# Neural-network predictions for possibly hypothetical materials

LaAg5As6Se3S10 [R-3] / ML-HSE06 / estimated bandgap energy: 2.2 eV
a-Hf0.69Al0.2Ti0.11O1.9 / ML-r2SCAN+rVV10 (remark: a learned potential made the glass) / ρ: 8.0 g/cc
lithium iron oxide LiFeO2 [C2/m, #12], (20-1) slab / ML-r2SCAN / ionization energy: 4.5 eV
intermetallic ScCdCs2(001) surface [P4/mmm, #123] / ML-r2SCAN+rVV10 / surface energy γ: 0.2 J/m^2
Pnma NiGe(101) on P63mc BeO(11-20) / ML-r2SCAN+rVV10 with HSE06 band edges (remark: this method failed a lab check) / Schottky barrier height for electrons: 5.1 eV
strontium bismuth tantalum oxide SrBi2Ta2O9 [Cmc21, #36], vanadium dopant on a Ta site, in the growth that favours it most / ML-r2SCAN with HSE06 band edges (remark: further charges may be stable) / formation energy ΔEf with the Fermi level at the center of the bandgap: 0.9 eV
Cmc21 Cs2S3(010) on I41/amd Sn(110) / ML-r2SCAN+rVV10 (remark: this method failed a lab check) / work of interfacial separation: 0.5 J/m^2
HfTi2P [I-4] / ML-r2SCAN / G-modulus: 87 GPa
Sc3FeC4/SiGe(110) interface / ML-r2SCAN / energy per unit interface area: 0.3 J/m^2
orthorhombic Na3AgO2(112) deposited on cubic BaF2(111) / ML-r2SCAN+rVV10 with HSE06 band edges / valence band offset of Na3AgO2 with respect to BaF2: 5.2 eV
RbAlSbH [P3m1, #156] / ML-r2SCAN+rVV10 / electron effective mass m*: 0.3 m0
MgB4C5 [I-4, #82] / ML-r2SCAN+rVV10 / estimated bandgap energy: 1.1 eV
intermetallic TiSn7(111) surface [Fm-3m, #225] / an ML model of the study of adsorption in HSE06+D4 (starting from r2SCAN's structures) / ΔE_ads(CO) at the HSE06-D4 level: -1.1 eV
Y4AlZn4Ga3Si4As16 [Pna21, #33] / ML-HSEsol (remark: without LO-TO splitting) / ω_max(Γ): 431 cm-1
monoclinic V2O5(001)/tetragonal MoB(001) junction / ML-r2SCAN+rVV10 (remark: this method failed a lab check) / work of interfacial separation: 1.3 J/m^2
lead zirconium oxide Pb2ZrO5 [P21, #4] / ML-HSE06 / estimated bandgap energy: 2.3 eV
rhenium aluminum germanide ReAlGe [I4mm, #107], vacancy on the Re sublattice (VRe) / ML-r2SCAN with HSE06 band edges (remark: further charges may be stable) / donor level (0/+) above Ev: 0.5 eV
a-As0.5Sb0.28Te0.22 / ML-r2SCAN+rVV10 (remark: a learned potential made the glass) / ρ: 5.6 g/cc
I4/mmm Ca2ZnN2(001) on P63/mmc CuScO2(10-10) / ML-r2SCAN+rVV10 with HSE06 band edges / valence band offset of Ca2ZnN2 with respect to CuScO2: 1.6 eV
Mn3Ga4Cu2O11 [Ima2], at 300 K / ML-r2SCAN+U / kL (no isotope scattering): 5 W/m-K
manganese germanide MnGe53 [F-43m, #216] / ML-r2SCAN / electron-phonon resistivity at 300 K: 48 μΩ·cm
W/CdS(10-10) interface / ML-r2SCAN / energy per unit interface area: 1.6 J/m^2
barium lanthanum rhenium nitride BaLaRe2N6 [P4/mmm, #123] / ML-r2SCAN / formation enthalpy: -0.7 eV/atom
yttrium scandium aluminum nitride Y7Sc4AlN12 [P3m1, #156] / an ML model of an optimally tuned hybrid with spin-orbit coupling / estimated bandgap energy: 1.2 eV